# A fitted model's guesses for known or invented materials (not calculations)

| Formula | Symmetry | System | Functional | Remark | Result |
|---|---|---|---|---|---|
| cubic KBr (110)/cubic GaN (110) heterojunction, fit 2 | - | - | ML-r2SCAN+rVV10 with HSE06 band edges | - | valence-band edge of KBr above that of GaN -1.4 eV |
| BaCaGdS₆Si | P1̄ | - | ML-r2SCAN meta-GGA | - | estimated bandgap 1.7 eV |
| interface between La (111) and rock salt-structured TiN (001) | - | - | ML-r2SCAN+rVV10 | this method failed a lab check | work of separation (WoS) 1.9 J m⁻² |
| ZnₓMg₁₋ₓSe (x = 0.8125)–Cd₀.₃₁₂₅Mg₀.₆₈₇₅S₀.₁₂₅Se₀.₈₇₅ heterointerface grown on InP(110) | - | - | ML-HSE06 with spin–orbit coupling | this method failed a lab check | conduction-band edge of Cd₀.₃₁₂₅Mg₀.₆₈₇₅S₀.₁₂₅Se₀.₈₇₅ above that of Zn₀.₈₁₂₅Mg₀.₁₈₇₅Se 0.2 eV |
| Cu₅Mo₄O₁₂(010) slab | C2/m | - | ML-r2SCAN meta-GGA | - | electron work function 5.1 eV |
| Sb | R3̄m | Nb at infinite dilution | ML-r2SCAN+rVV10 | - | heat of solution ΔH_sol from the pure element 1.6 eV |
| F₆PdSi | P2₁ | - | ML-r2SCAN+rVV10 | - | incompressibility 46 GPa |
| a-Si₀.₇₅La₀.₁₈Sc₀.₀₇O₁.₈₈ | - | - | ML-HSE06 hybrid DFT | a learned potential made the glass | estimated Eg including tail states 5.8 eV |
| SiTi₃(111) slab | Pm3̄m | - | ML-r2SCAN meta-GGA | - | electron work function 4.3 eV |
| a-SiO₂–NbSc interface | - | - | ML-r2SCAN meta-GGA | a learned potential made the glass; this method failed a lab check | metal gate effective work function 3.4 eV |
| Cu₂Ge₃S₇ | P1̄ | - | ML-r2SCAN+U | - | incompressibility 32 GPa |
| hexagonal WS₂ (0001)/orthorhombic Sb₂Se₃ (100) heterojunction | - | - | ML-r2SCAN+rVV10 with HSE06 band edges | - | valence-band edge of WS₂ above that of Sb₂Se₃ 0.0 eV |
| Br₆CaKMgRb | Fddd | - | ML-r2SCAN+rVV10, averaged at 300 K | - | mean hole effective mass mh* 4 m0 |
| Si₁₋ₓGeₓ (x = 0.6875)–Sn₁₋ₓGeₓ (x = 0.21875) heterointerface grown on Si₀.₈₄₃₇₅Ge₀.₁₅₆₂₅(110) | - | - | ML-HSE06 with spin–orbit coupling | this method failed a lab check | valence-band edge of Si₀.₃₁₂₅Ge₀.₆₈₇₅ above that of Sn₀.₇₈₁₂₅Ge₀.₂₁₈₇₅ -0.8 eV |
| Ga₄Sb₃Ti₁₄ | Amm2 | - | ML-r2SCAN meta-GGA | - | estimated bandgap 0.0 eV |
| Ti21Ge11 | Cmm2 | - | ML-r2SCAN meta-GGA | - | shear modulus 82 GPa |
| AsNdOSe₂ | C2/m | - | ML-r2SCAN meta-GGA | - | conduction-band effective mass 0.3 m0 |
| cubic HfRu (110)/orthorhombic Sr₃P₄ (010) | - | - | ML-r2SCAN+rVV10 with HSE06 band edges | this method failed a lab check | Schottky barrier height for electrons 0.5 eV |
| Ag₉Al₂Ga | R3m | - | ML-r2SCAN meta-GGA | - | shear modulus 24 GPa |
| cubic HoTl (100)/rhombohedral RbDyO₂ (0001) | - | - | ML-r2SCAN+rVV10 with HSE06 band edges | this method failed a lab check; 4f levels left out | Schottky barrier height for electrons 4.3 eV |
| MgB9N | R-3m | C on N's site | ML-r2SCAN with HSE06 band edges | further charges may be stable | transition level ε(1+/0) measured from the VBM 0.3 eV |
| amorphous Si52Ga29Mo19 oxide | - | - | ML-r2SCAN+rVV10 | a learned potential made the glass | mass density (ρ) 3.3 g/cm^3 |
| CdTe₂Zn | I4̄2d | Te-on-Cd antisite | ML-HSE06 hybrid DFT | further charges may be stable | transition level ε(0/1-) measured from the VBM 1.4 eV |
| amorphous Co49B21Fe30 | - | - | ML-r2SCAN meta-GGA | a learned potential made the glass; the modulus is about 15% above a fully relaxed glass's | Young's modulus (Y) 183 GPa |
| a-In₀.₈₄Ga₀.₀₉Sn₀.₀₇Ox | - | - | ML-r2SCAN+rVV10 | a learned potential made the glass | mass density (ρ) 6.8 g/cm^3 |
| AsMnNbO₆(100) slab | Pna2₁ | - | ML-r2SCAN meta-GGA | - | E_vac − E_VBM 5.9 eV |
| Co₀.₈Zr₀.₁₆Ti₀.₀₄ metallic glass | - | - | ML-r2SCAN meta-GGA | a learned potential made the glass | formation energy E_f 0.0 eV per atom |
| SrZrO₃–LaScₓIn₁₋ₓO₃ (x = 0.75) heterointerface grown on KNbO₃(001) | - | - | an ML model of a dielectric-dependent hybrid with spin–orbit coupling | this method failed a lab check | conduction-band edge of LaSc₀.₇₅In₀.₂₅O₃ above that of SrZrO₃ 1.1 eV |
| Na₇NbO₆ | P2₁ | - | ML-HSE06 hybrid DFT | - | estimated bandgap 4.1 eV |
| AsGd₂O₅ | P1̄ | As-on-Gd antisite | ML-HSE06 hybrid DFT | further charges may be stable | transition level ε(1+/0) measured from the VBM 1.2 eV |
| amorphous tantalum scandium aluminum oxynitride (Sc/(Ta+Sc+Al) = 0.26, Al/(Ta+Sc+Al) = 0.13, N/(N+O) = 0.5) | - | - | ML-r2SCAN+rVV10 | a learned potential made the glass | Young's modulus (Y) 145 GPa |
| CuCdCr4S8 | F-43m | (210) surface | ML-GGA-PBEsol | - | electron work function 5.4 eV |